Estimated by a model fitted to DFT

Within ML-estimated r2SCAN+rVV10, a film of tetragonal Pd4Se (001) on rhombohedral SnSb2Te4 (0001) (remark: this method failed a lab check: work of separation) is found to have a work of separation of 1.88 J/m².

Within ML-estimated r2SCAN+rVV10, a film of tetragonal CoPt (001) on tetragonal W5Si3 (100) is found to have a work of separation of 3.8 J/m².